Surrogate-model predictions

Crystal; Case; Method; Result
zinc-blende InP; substitutional Be on the In sublattice next to a Mn atom occupying an In site; surrogate HSE06; fixed-charge binding energy for Be_In(-1) + Mn_In(0) → Be_In–Mn_In(-1) 0.01 eV
4H-SiC; complex of Na at an interstitial site and the Bi-on-Si substitution at nearest-neighbour separation; surrogate HSE06; complex binding energy for total charge +2 -0.29 eV
hexagonal La2O3; F_O-Be_i pair; ML-HSE06; complex binding energy for total charge +1 0.1 eV
β-Ga2O3; Zr in place of one Ga atom beside substitutional Se on the O sublattice; estimated HSE06; neutral complex dissociation energy -0.38 eV